These calculated values have been blurred a little, so none is exact

At the approximate HSE06 level, a nearest-neighbor pair of Si on the Ga site and an In atom occupying a Ga site in wurtzite GaN shows a E_B (neutral) of -0.33 eV.
At the approximate HSE06 level, a sulfur atom occupying an oxygen site next to a copper interstitial in monoclinic HfO2 (remark: S_O–Cu_i(+7) may not be converged; the host may rearrange around S_O–Cu_i(+7); a level of S_O–Cu_i may be missing) shows a binding energy of the pair in charge state +7 of -1.01 eV.